# A fitted model's guesses for possibly hypothetical materials

formula, space group, case, theory, result
Rb3Co2F9, C2, at 300 K, ML-r2SCAN+U, k_L (no isotope scattering) 0.82 W m-1 K-1
CoNi₇O₂₀Sn₄, No. 14, temp. 300 K, ML-r2SCAN+U, k_L (no isotope scattering) 11.7 W m-1 K-1
cubic holmium digermanate, -, temperature: 300, ML-DFT-r2SCAN, "lattice contribution to the thermal conductivity at 300 K (directional average, single isotope per element, r2SCAN + BTE) 6.0 W m-1 K-1"
Cu2CaGeTe2S2, Fmm2, at 300 K, ML-r2SCAN+rVV10, k_L (no isotope scattering) 1.28 W m-1 K-1
Ge₂NaO₆Rh, No. 12, temperature: 300, ML-DFT-r2SCAN, "lattice contribution to the thermal conductivity at 300 K (directional average, single isotope per element, r2SCAN + BTE) 7.9 W m-1 K-1"
Al2GaHg3P9, P3121, temperature: 300, ML-DFT-r2SCAN, "lattice contribution to the thermal conductivity at 300 K (directional average, single isotope per element, r2SCAN + BTE) 1.64 W m-1 K-1"
spinel magnesium chromite, -, temp. 300 K, ML-r2SCAN+U, k_L (no isotope scattering) 60 W m-1 K-1
CsDyS2, R-3m, temperature: 300, ML-r2SCAN+rVV10, "lattice contribution to the thermal conductivity at 300 K (directional average, single isotope per element, r2SCAN + BTE) 4.0 W m-1 K-1"
Ba₄O₆Sn, No. 167, -, ML-DFT-r2SCAN, "lattice contribution to the thermal conductivity at 300 K (directional average, single isotope per element, r2SCAN + BTE) 2.52 W m-1 K-1"
RuS₈Sn₃, No. 31, -, ML-DFT-r2SCAN, "lattice contribution to the thermal conductivity at 300 K (directional average, single isotope per element, r2SCAN + BTE) 10.2 W m-1 K-1"
AlCdCuTe₃, No. 8, temp. 300 K, ML-r2SCAN+rVV10, k_L (no isotope scattering) 5.6 W m-1 K-1
Ba₃SSe₂, No. 164, temp. 300 K, ML-r2SCAN+rVV10, k_L (no isotope scattering) 5.5 W m-1 K-1
O₆Pt₂Zr, No. 136, temperature: 300, ML-DFT-r2SCAN, "lattice contribution to the thermal conductivity at 300 K (directional average, single isotope per element, r2SCAN + BTE) 23.1 W m-1 K-1"
Pt2VO6, C2/m, -, ML-DFT-r2SCAN, "lattice contribution to the thermal conductivity at 300 K (directional average, single isotope per element, r2SCAN + BTE) 41 W m-1 K-1"
Ni₃O₈Sr₂, No. 186, temp. 300 K, ML-r2SCAN+U, k_L (no isotope scattering) 7.5 W m-1 K-1
FeMn₂NaO₆, No. 62, temp. 300 K, ML-DFT-r2SCAN, k_L (no isotope scattering) 9.3 W m-1 K-1